Formula; Symmetry; Functional; E_form [eV per atom]
Mg3(AlO3)(CO3)(OH); P-1; ML-HSE06 hybrid DFT; -2.43
Cd(SeH)2; P-1; ML-r2SCAN+rVV10; -0.30
Ag3Cd28VSe32; P-42m; ML-r2SCAN meta-GGA; -0.67
MnGaFe2Rh4O12; P4; ML-r2SCAN meta-GGA; -1.40